A fitted model's guesses for known or invented materials (not simulated directly)

ML-HSE06 with spin–orbit coupling run on junction between Si0.15625Ge0.84375 and InP on InP(001) (remark: this method failed a lab check) finished: barrier height for electrons going from the first layer to the second layer = 0.13 eV
ML-HSE06 with spin–orbit coupling run on junction between In0.25Al0.125Ga0.625As and Al0.9375Ga0.0625As0.8125P0.1875 on GaAs(110) (remark: this method failed a lab check) finished: barrier height for electrons going from the first layer to the second layer = 0.13 eV